Learned estimates of DFT results for materials that may not exist (not calculations):

When BaSrSnO4 [Pbam] is calculated with ML-GW (G₀W₀@r2SCAN), the estimated band gap is 4.79 eV. When Ir(001) on LaAlO3(10−10) (rhombohedral perovskite structure) is calculated with ML-r2SCAN+rVV10 (remark: this method failed a lab check), the ideal work of separation is 1.44 J m-2.